Q: What does ML-r2SCAN give for Mn8ZnCr6Ni15Mo2 (I-4m2)?
A: The modulus of rigidity is 85 GPa.